Estimates, from a fitted model

# ML-estimated band gap [electron-volts]
SiNiO3 4.65
Ca0.02Ba0.98Gd2O4 4.94
Ge0.06TePb0.94 0.30
Pr2Nd4Ge3SeO14 3.44
Cu2WS3O 2.08
Al0.92Ga0.08As0.533Sb0.467 (F-43m) 1.59
Al0.26In0.74P0.8Sb0.2 1.49
Ba4Sc2Al2ZnO11 5.15
cubic ZnTe0.27Se0.73 (F-43m, cubic) 2.32
Zn3Ag6Sn4Bi2Se16 1.04
Al0.95In0.05SbCl6 3.72
Cs4CdSb2Cl12 3.07
HoO6 1.87
trigonal Ti0.99Eu0.01S2 (P-3m1, trigonal) 0.76
K2.95Na0.05P 1.13
Ca0.92Mn0.08F2 8.57
tetragonal ZnAs2N4 (P4/ncc, tetragonal) 2.96
YbLu2Se4 1.48
Eu3Mg2Si5P10 1.45
P2Co3S8 1.89
AsPbSe2.9S0.1 1.24
K2PdBr2.99Cl1.01 (P4/mmm) 1.69
tetragonal Cs0.99K0.01MnP (P4/nmm, tetragonal) 1.15
tetragonal Ba0.2Li0.8TaN2 (I-42d, tetragonal) 2.15